Formula & Space group & Functional & Remark & Highest optical phonon frequency at Γ [1/cm] \\
\hline
La$_3$C$_4$ & I$\bar{4}$3d & ML-r²SCAN+rVV10 & without LO-TO splitting & 1377 \\
CsLu$_2$VI$_7$ & P1 & ML-r²SCAN+U+rVV10 & without LO-TO splitting & 196 \\